A machine-learned model estimated all of the following values to approximate the stated functional; they are not calculations or measurements. Some random noise has been added.

In the surrogate r2SCAN+rVV10 description of a film of Au(111) on B-ended CuAl2-type W2B(001) with Cr at 7.6 atoms per nm² at the interface (remark: this method has passed no lab check, and failed one on pairs that react), the work of separation is about 3.5 J/m².
Question: For a vacancy with one N on neighbouring lattice sites in silicon after capturing a single Mn interstitial, what is the interstitial trapping energy (energy before capture minus energy after, neutral charge states throughout) in surrogate HSE06? Answer: 3.3 eV.
Going by surrogate r2SCAN, the interface segregation energy (lowest-energy interface site minus semiconductor bulk site) for substitutional Sb on the Si site at the interface that Si(001) forms with ScRu (remark: an idealized interface) should be -0.7 eV.
Entry for a layer of Bi(0001) on a substrate of W-ended CuAl2-type W2B(001) with 13.0 atoms of H per square nanometre sandwiched between them (remark: this method has passed no lab check, and failed one on pairs that react): surrogate r2SCAN+rVV10 work of separation (relaxed, with the impurity staying on whichever surface gives the lower energy) = 0.95 J/m².
At the surrogate HSE06 level, the neutral binding energy (referenced to the two isolated neutral defects, positive if pairing is favoured) for Na at an interstitial site with the Se-on-Ge substitution as its nearest neighbour in SiGe is 0.5 eV.
Checked the surrogate r2SCAN interface segregation energy for a substitutional Mg atom at the boundary between Si(110) and a film of TiAl (L10) (remark: an idealized interface) and got -2.8 eV.
The segregation energy (minimum dopant energy over interface sites minus its energy within the semiconductor) that surrogate r2SCAN assigns to the Ge_Si substitutional defect at the Si(111) face beneath a layer of LaOs2 (relaxed from COD 1537874) (remark: an idealized interface) is about -0.1 eV.
Property: relaxed separation work (lower of the values for leaving the impurity on the film or on the substrate); system: Bi(0001) deposited over S at a coverage of 2.00 ML on Ti-ended 211 MAX-type Ti2AlN(0001) (remark: this method has passed no lab check, and failed one on pairs that react); surrogate r2SCAN+rVV10 value: 0.5 J/m².
We report the surrogate r2SCAN+rVV10 film-substrate work of separation (including relaxation, with the impurity remaining on the surface where it is more stable) for the Bi(0001)/Pd2Si(10-11) (Fe2P structure) interface after the addition of O at 7.8 atoms per nm² (remark: this method has passed no lab check, and failed one on pairs that react) as 1.1 J/m2.
This section concerns the first-neighbour pair formed by the Ni_Zn substitutional defect and an extra Au atom between lattice sites in ZnTe, whose complex binding energy (sum of the two neutral formation energies minus that of the neutral pair) in surrogate HSE06 is 1.7 eV.
Based on surrogate HSE06, the neutral-interstitial binding energy for interstitial vanadium attached to a monovacancy with three Bi substituted in its first shell in silicon is estimated at 1.8 eV.
Result for a defect pair in CdTe with substitutional Sb on the Cd site next to the Ag_i defect, surrogate HSE06 level, defect binding energy (pair and separate parts all uncharged, positive means bound): about 0.2 eV.
Turning to the O-on-C substitution in the first coordination shell of an extra W atom between lattice sites in SiC (F-43m), the surrogate HSE06 neutral-pair binding energy (positive when the pair is more stable than its separate neutral parts) amounts to 2.7 eV.
For reference, the surrogate HSE06 pair stabilization energy (energy saved by combining two neutral defects into a neutral complex) for Zr substituting for Ge with interstitial F as its nearest neighbour in germanium is about 2.0 eV.
This section concerns a single W interstitial at the junction of ScRh3 and Si(001) (remark: an idealized interface), whose segregation energy (best interface site versus semiconductor bulk, negative values favour pile-up) in surrogate r2SCAN is -2.8 eV.
We consider the Hf monovacancy as a nearest neighbour of the Na-on-Hf substitution in polar orthorhombic HfO2, for which the surrogate HSE06 defect binding energy (pair and separate parts all uncharged, positive means bound) is about 0.4 eV.
This section concerns W substituting for B and the Ru-on-B substitution in adjacent positions in the bulk hexagonal BN lattice, whose pair stabilization energy (energy saved by combining two neutral defects into a neutral complex) in surrogate HSE06 is 1.25 eV.
With exchange and correlation described by surrogate HSE06, the pair binding energy for a pair of adjacent defects in bulk 2H-MoS2 comprising Se substituting for S and substitutional Sn on the Mo site (remark: all defects neutral) is 0.3 eV.
